{"formula": "CeVO4F", "sg": "Pnma", "case": "(101) surface plane", "xc": "ML-r2SCAN+U", "E − E_VBM of occupied surface states [eV]": 0.421}
{"formula": "SnMoO5", "sg": "P2_1/c", "case": "(001) surface plane", "xc": "ML-r²SCAN", "E − E_VBM of occupied surface states [eV]": 0.316}
{"formula": "CaTiVO5", "sg": "C2/c", "case": "(22-1) surface", "xc": "ML-r2SCAN+U", "E − E_VBM of occupied surface states [eV]": 0.435}
{"formula": "Hf4Cu12SiO16", "sg": "R3", "case": "(10-10) surface plane", "xc": "ML-r²SCAN", "E − E_VBM of occupied surface states [eV]": 0.298}